Ca2Zr6In3Sn4Ge2 (P31m)
functional: ML-r2SCAN
vF,rms: 2.99 ×10⁵ m/s

Ir₄Cu₁₂Sc₈Mg₉ (P-1, #2)
functional: ML-r2SCAN
vF,rms: 3.29 ×10⁵ m/s

Al₉Ag₄La₁₁ (Cmmm, #65)
functional: ML-r2SCAN
vF,rms: 2.87 ×10⁵ m/s

CaIr2In9 (P42/mcm)
functional: ML-r2SCAN
vF,rms: 5.86 ×10⁵ m/s

Sr₅Ca₉ZnAs₄Rh₆ (P-4m2, #115)
functional: ML-r2SCAN
vF,rms: 3.73 ×10⁵ m/s

V₃W₂Nb₃ (Cmmm, #65)
functional: ML-r2SCAN
vF,rms: 4.16 ×10⁵ m/s

MgPtHo (P-62m, #189)
functional: ML-r2SCAN
vF,rms: 3.63 ×10⁵ m/s

Cu₃SeS₂ (C2/m, #12)
functional: ML-r2SCAN
vF,rms: 3.29 ×10⁵ m/s